a-Si-Al-Bi-O (cation ratio Si:Al:Bi = 42:38:20) by ML-r2SCAN+rVV10 (remark: a learned potential made the glass) => formation energy -2.75 eV/atom
Ta7V9Si3Mo3 (P1) by ML-r2SCAN+D4 => shear modulus 96 GPa